Learned estimates of DFT results:

1. elemental iron (I-43m, cubic), isolated Rh solute atom: ML-DFT-r2SCAN dissolution energy from the elemental solute -0.14 eV
2. MgZn2S3 (Cc, monoclinic): ML-DFT-r2SCAN r2SCAN electronic dielectric constant 4.80
3. Ag3TaS4 (P-43m), P on S's site: ML-DFT-HSE06 (remark: further charges may be stable) trap level E_t − E_v (0/-) 1.01 eV
4. V dissolved in Co (hcp) at 750 K: ML-DFT-r2SCAN Gibbs free energy of grain boundary segregation -0.16 eV